Estimated by a model fitted to DFT

When ZrRu(100) deposited on Gd2BiO2(001) is calculated with ML-predicted r2SCAN+rVV10, the work of separation is 3.23 J/m². When bismuth(01-12) deposited on lithium cyanamide (101) is calculated with ML-predicted r2SCAN+rVV10 (remark: this method failed a lab check: work of separation), the work of separation is 0.24 J/m². We ran ML-predicted r2SCAN+rVV10 on Im-3m Cr(111) on Im-3m Li(111) and found that its work of separation is 1.98 J/m². We ran ML-predicted r2SCAN+rVV10 on bismuth(01-12) deposited on tungsten carbide (10-10) and found that its work of separation is 1.55 J/m². We ran ML-predicted r2SCAN+rVV10 on a niobium(110) coating on Sr-terminated orthorhombic perovskite-structured strontium stannate (010) (remark: this method failed a lab check: a work of adhesion's change between two substrates) and found that its work of separation is 1.39 J/m². When erbium(10-10) deposited on Ru2B3(10-11) is calculated with ML-predicted r2SCAN+rVV10, the work of separation is 4.25 J/m². When ruthenium(0001) deposited on Nb3Pt(111) is calculated with ML-predicted r2SCAN+rVV10, the work of separation is 5.22 J/m². When P63/mmc PtSn(10-10) on P63mc BeO(10-10) is calculated with ML-predicted r2SCAN+rVV10 (remark: this method failed a lab check: work of separation), the work of separation is 0.48 J/m². We ran ML-predicted r2SCAN+rVV10 on Fm-3m HfO2(111) on P21/c Ba2TiO4(010) and found that its work of separation is 1 J/m². When gallium phosphide (100) deposited on NaErS2(10-14) is calculated with ML-predicted r2SCAN+rVV10, the work of separation is 0.87 J/m². We ran ML-predicted r2SCAN+rVV10 on trititanium aluminide (0001) deposited on In6WO12(0001) (remark: this method failed a lab check: work of separation) and found that its work of separation is 3.63 J/m². We ran ML-predicted r2SCAN+rVV10 on lithium telluride (110) deposited on ScNiBi(110) and found that its work of separation is 1.28 J/m². When barium metaplumbate (110) deposited on hafnium disulfide (0001) is calculated with ML-predicted r2SCAN+rVV10, the work of separation is 0.23 J/m². When indium monoselenide (0001) (P63/mmc) deposited on strontium yttrium oxide (001) is calculated with ML-predicted r2SCAN+rVV10, the work of separation is 0.43 J/m². When scandium tantalate (010) deposited on indium borate (10-14) is calculated with ML-predicted r2SCAN+rVV10, the work of separation is 1.02 J/m². When tungsten carbide (10-11) deposited on LaCuO3(01-12) is calculated with ML-predicted r2SCAN+rVV10, the work of separation is 5.68 J/m². We ran ML-predicted r2SCAN+rVV10 on RuGa2(001) deposited on hexagonal molybdenum ditelluride (0001) and found that its work of separation is 0.79 J/m². When a potassium(110) coating on rock salt-structured sodium fluoride (001) is calculated with ML-predicted r2SCAN+rVV10 (remark: this method failed a lab check: a work of adhesion's change between two substrates), the work of separation is 0.21 J/m². We ran ML-predicted r2SCAN+rVV10 on Au(001) on N-ended Ti3AlN(111) (antiperovskite structure) (remark: this method has passed no lab check, and failed one on pairs that react) and found that its work of separation is 2.48 J/m². We ran ML-predicted r2SCAN+rVV10 on ThGe(100) deposited on platinum(100) and found that its work of separation is 4.33 J/m². When TiTc(111) deposited on VTc(100) is calculated with ML-predicted r2SCAN+rVV10, the work of separation is 5.66 J/m². We ran ML-predicted r2SCAN+rVV10 on Ni3Ge(111) deposited on thorium(100) and found that its work of separation is 3.32 J/m². We ran ML-predicted r2SCAN+rVV10 on copper(100) deposited on Pd16S7(110) and found that its work of separation is 2.98 J/m². We ran ML-predicted r2SCAN+rVV10 on Pm-3m ThRh3(110) on P63/m Nb3S4(10-10) and found that its work of separation is 2.7 J/m². We ran ML-predicted r2SCAN+rVV10 on ytterbium(110) deposited on copper gallium sulfide (110) (remark: this method failed a lab check: work of separation) and found that its work of separation is 2.06 J/m². We ran ML-predicted r2SCAN+rVV10 on hexagonal cobalt(0001) deposited on sodium azide (01-12) (remark: this method failed a lab check: work of separation) and found that its work of separation is 0.55 J/m². When calcium titanate (100) deposited on bismuth orthosilicate (110) is calculated with ML-predicted r2SCAN+rVV10, the work of separation is 0.85 J/m². When a rhodium(111) coating on tantalum nitride (001) (rock salt type) is calculated with ML-predicted r2SCAN+rVV10 (remark: this method has passed no lab check, and failed one on pairs that react), the work of separation is 4.59 J/m². We ran ML-predicted r2SCAN+rVV10 on calcium titanate (001) deposited on SrGa4O7(001) and found that its work of separation is 1.3 J/m². We ran ML-predicted r2SCAN+rVV10 on Pm-3m SmRh(100) on I4/mmm TaNi2(001) and found that its work of separation is 4.26 J/m². We ran ML-predicted r2SCAN+rVV10 on zirconium nitride (100) deposited on neodymium oxide (0001) (remark: this method failed a lab check: work of separation) and found that its work of separation is 1.63 J/m². When vanadium dihydride (111) deposited on LaMg2(111) is calculated with ML-predicted r2SCAN+rVV10, the work of separation is 2.02 J/m².